Estimates, from a fitted model

For each compound: ML-estimated shear modulus [GPa]; ML-estimated formation energy [eV/atom]; ML-estimated Debye temperature [kelvin]; ML-estimated linear expansion coefficient [10⁻⁶/K]; ML-estimated thermal conductivity [W/(m K)]
Zr0.55Hf0.45MoFe | 64 -0.19 314 7.8 15.4
ErFe4Na8 | 7.9 0.15 197 35 17.2
Zn3Bi2 | 15.1 -0.02 158 17 1.81
Y2Zr2S7 | 39.6 -2.1 337 12 1.19
SrV6Co6SO25 | 42.4 -2.1 454 9 2.34